crystal & symmetry & method & width of hyperbolic range [eV] \\
\hline
Y2Ir2Cu & C2/c & ML-DFT (r2SCAN) & 0.00 \\
CaAg₁₁In & C2/m & ML-DFT (r2SCAN) & 0.00 \\
Ba₃La₅Se₇S & R3̄m & ML-r2SCAN+rVV10 & 0.00 \\
Cu₂Mn₁₄Te₉ & I4/m & ML-DFT (r2SCAN) & 0.00 \\